# A fitted model's guesses (not first-principles results)

[ML-HSE06] a-Si9Sb14Se63S14 (remark: a learned potential made the glass): predicted gap without tail states = 2.00 eV